All results below come from a machine-learned surrogate that estimates what the named method would give; none is a calculation or measurement. Some random noise has been added.

The estimated HSE06 functional places the association energy (neutral pair from neutral constituents, energy released on pairing) for the complex formed by substitutional cadmium on the gallium site and substitutional tungsten on the gallium site in beta-Ga2O3 (C2/m) at about 1.8 eV.
The estimated HSE06 number for the pair binding energy for neutral defects (isolated defects minus complex) of a complex of H at an interstitial site and S incorporated on the N sublattice in zinc-blende BN is 0.84 eV.
Question: For P on O's site next to interstitial B in cubic Sc2O3 (Ia-3), what is the binding energy Eb (neutral defects, > 0 is attractive) in estimated HSE06? Answer: 4.17 eV.
With exchange and correlation described by estimated HSE06, the pair binding energy (neutral pair from neutral constituents, > 0 is attractive) for the Ti$_\text{Ga}$–C$_\text{N}$ complex in wurtzite GaN (P6$_{3}$mc, No. 186) is 2.75 eV.
Here the pairing energy for neutral pair from neutral constituents (isolated defects minus complex) for the (Sb_N–Fᵢ) defect complex in sinoite (Si₂N₂O) is given by estimated HSE06 as 1.2 eV.
[estimated HSE06] The E_b (neutral pair from neutral constituents, isolated defects minus complex) for the H–C complex (H_{O}–C_{O}) in sinoite (Si2N2O) is about 0.8 eV.
The estimated HSE06 result for the Eb (positive if bound) for neutral pair from neutral constituents of the Ti–Na complex (Ti_Ge–Na_i) in quartz-type GeO2 is 1.3 eV.
Within estimated HSE06, the pair binding energy for neutral defects (positive = bound) for the Bi_Zn–Bi_S center in zinc-blende ZnS comes to about 3.7 eV.
For a Ru–As defect pair (Ruᵢ–As_O) in rhombohedral AlLaO₃ (R3̄c, no. 167), the estimated HSE06 Eb (neutral defects, positive if bound) is about 3.39 eV.
Estimated binding energy of the complex (> 0 is attractive) for neutral pair from neutral constituents for the vacancy–Sn complex (V_Cu–Sn_Cu) in cubic copper(I) oxide (Pn3̄m) (estimated HSE06): about 2.5 eV.
For reference, the estimated HSE06 binding energy of the complex for neutral pair from neutral constituents (positive if bound) for N on O's site next to Sb on O's site in hexagonal La2O3 (P-3m1) is 0.0 eV.
